Predictions of a model fitted to DFT for materials that may not exist (not first-principles results).

crystal; method; electron barrier height [eV]
LiYF₄(101)/Pt(111) interface; ML-r2SCAN+rVV10 with HSE06 band edges; 5.36